cubic KHgCl3 (#221)
functional: ML-r2SCAN+rVV10
E_coh with spin-orbit coupling: 2.51 eV per atom

trigonal Ti2V3Te8W2 (#157)
functional: ML-r2SCAN meta-GGA
E_coh with spin-orbit coupling: 4.09 eV per atom

tetragonal Ti4PtCo5 (#123)
functional: ML-r2SCAN meta-GGA
E_coh with spin-orbit coupling: 5.11 eV per atom

Ti6YSn (Amm2)
functional: ML-r2SCAN meta-GGA
E_coh with spin-orbit coupling: 4.52 eV per atom

triclinic Bi3VSe7 (#2)
functional: ML-r2SCAN meta-GGA
E_coh with spin-orbit coupling: 2.86 eV per atom

Fe3Ba12Ga (P4/mmm)
functional: ML-r2SCAN meta-GGA
E_coh with spin-orbit coupling: 2.47 eV per atom

monoclinic Zn4NiIrPd2 (#6)
functional: ML-r2SCAN meta-GGA
E_coh with spin-orbit coupling: 3.50 eV per atom

WMo3B4 (Imm2)
functional: ML-r2SCAN meta-GGA
E_coh with spin-orbit coupling: 6.67 eV per atom